Estimated by a model fitted to DFT

According to ML-r2SCAN+rVV10, Fm-3m CoSi2(110) on Pm-3m PrCd(100) has an ideal work of separation (W_sep) of 3.06 J/m².

At the ML-r2SCAN+rVV10 level, Pm-3m BaZrO3(100) on P63/mmc YSF(10-10) shows an ideal work of separation (W_sep) of 0.6 J/m².

According to ML-r2SCAN+rVV10, PtGe(011) [Pnma] on top of K2PtCl6(111) [Fm-3m] (remark: this method failed a lab check: work of separation) has an ideal work of separation (W_sep) of 0.53 J/m².

According to ML-r2SCAN+rVV10, KTaO3(110) covered by Cu3Au(111) (remark: this method failed a lab check: a work of adhesion's change between two substrates) has a separation work of 0.87 J/m².

At the ML-r2SCAN+rVV10 level, CrO2(101) [P42/mnm] on top of KCuO2(010) [Cmcm] (remark: this method failed a lab check: work of separation) shows an ideal work of separation (W_sep) of 0.67 J/m².

At the ML-r2SCAN+rVV10 level, PaN(100) [Fm-3m] on top of RuGe(100) [P213] (remark: this method failed a lab check: work of separation) shows an ideal work of separation (W_sep) of 3.53 J/m².

According to ML-r2SCAN+rVV10, HfPdSn(100) [F-43m] on top of CaTe(100) [Fm-3m] has an ideal work of separation (W_sep) of 1.59 J/m².

According to ML-r2SCAN+rVV10, AcOBr(001) [P4/nmm] on top of ZnSb2O6(100) [P42/mnm] has an ideal work of separation (W_sep) of 0.42 J/m².

According to ML-r2SCAN+rVV10, Ta-terminated tungsten carbide-structured TaN(0001) covered by Mg(0001) (remark: this method has passed no lab check, and failed one on pairs that react) has a separation work of 2.94 J/m².

At the ML-r2SCAN+rVV10 level, SrHg(110) [Pm-3m] on top of Cr(100) [Im-3m] shows an ideal work of separation (W_sep) of 1.58 J/m².

According to ML-r2SCAN+rVV10, KCl(100) [Fm-3m] on top of Hf2N2S(0001) [P-3m1] has an ideal work of separation (W_sep) of 0.35 J/m².

At the ML-r2SCAN+rVV10 level, Y(0001) on Sr-ended SrVO3(001) (cubic perovskite structure) (remark: this method has passed no lab check, and failed one on pairs that react) shows a separation work of 1.36 J/m².

At the ML-r2SCAN+rVV10 level, F-43m BP(110) on Fddd Ag2SeO4(011) shows an ideal work of separation (W_sep) of 0.97 J/m².

According to ML-r2SCAN+rVV10, Fm-3m Cu(111) on R-3m KTbS2(10-11) (remark: this method failed a lab check: work of separation) has an ideal work of separation (W_sep) of 0.92 J/m².

At the ML-r2SCAN+rVV10 level, NiSi(111) [Pnma] on top of CsAuCl3(112) [I4/mmm] (remark: this method failed a lab check: work of separation) shows an ideal work of separation (W_sep) of 1.66 J/m².

At the ML-r2SCAN+rVV10 level, Mg(0001) [P63/mmc] on top of Si(110) [Fd-3m] (remark: this method failed a lab check: work of separation) shows an ideal work of separation (W_sep) of 1.94 J/m².

At the ML-r2SCAN+rVV10 level, CuAlTe2(110) [I-42d] on top of SiO2(01-11) [P3221] shows an ideal work of separation (W_sep) of 1.15 J/m².

At the ML-r2SCAN+rVV10 level, RhTe(10-10) [P63/mmc] on top of CaZrO3(001) [Pnma] (remark: this method failed a lab check: work of separation) shows an ideal work of separation (W_sep) of 0.56 J/m².

At the ML-r2SCAN+rVV10 level, CaPtO3(010) [Cmcm] on top of ZrO2(100) [P42/nmc] shows an ideal work of separation (W_sep) of 1.35 J/m².

According to ML-r2SCAN+rVV10, LiF(100) [Fm-3m] on top of BiCuS2(001) [Pnma] has an ideal work of separation (W_sep) of 0.21 J/m².

According to ML-r2SCAN+rVV10, Ru2Si(010) [Pnma] on top of ScS(100) [Fm-3m] has an ideal work of separation (W_sep) of 2.46 J/m².

According to ML-r2SCAN+rVV10, Pt3Ge(112) [I4/mcm] on top of Ca3Ti2O7(100) [Cmc21] (remark: this method failed a lab check: work of separation) has an ideal work of separation (W_sep) of 1.3 J/m².

According to ML-r2SCAN+rVV10, Zr-terminated Zr2SnC(0001) covered by Li(110) (remark: this method has passed no lab check, and failed one on pairs that react) has a separation work of 1.95 J/m².

At the ML-r2SCAN+rVV10 level, Fm-3m LaBi(100) on Fm-3m Rb2Se(111) (remark: this method failed a lab check: work of separation) shows an ideal work of separation (W_sep) of 0.28 J/m².

At the ML-r2SCAN+rVV10 level, IrO2(101) covered by Ti(0001) (remark: this method has passed no lab check, and failed one on pairs that react) shows a separation work of 7.01 J/m².

According to ML-r2SCAN+rVV10, WP2(010) [Cmc21] on top of Zn2PN3(100) [Cmc21] (remark: this method failed a lab check: work of separation) has an ideal work of separation (W_sep) of 0.66 J/m².

At the ML-r2SCAN+rVV10 level, NiF2(110) [P42/mnm] on top of SiC2N4(110) [Pn-3m] shows an ideal work of separation (W_sep) of 0.57 J/m².

According to ML-r2SCAN+rVV10, MgB-terminated MgB2(10−14) covered by W(110) (remark: this method has passed no lab check, and failed one on pairs that react) has a separation work of 3.38 J/m².

At the ML-r2SCAN+rVV10 level, ZrC(100) [Fm-3m] on top of ThRh3(100) [Pm-3m] shows an ideal work of separation (W_sep) of 3.68 J/m².

At the ML-r2SCAN+rVV10 level, Y2C(0001) [R-3m] on top of Hf3Te2(001) [I4/mmm] shows an ideal work of separation (W_sep) of 1.55 J/m².

At the ML-r2SCAN+rVV10 level, FeRh(100) [Pm-3m] on top of AgInO2(01-12) [R-3m] (remark: this method failed a lab check: work of separation) shows an ideal work of separation (W_sep) of 2.51 J/m².

According to ML-r2SCAN+rVV10, CoAl(111) [Pm-3m] on top of YF3(101) [Pnma] (remark: this method failed a lab check: work of separation) has an ideal work of separation (W_sep) of 0.84 J/m².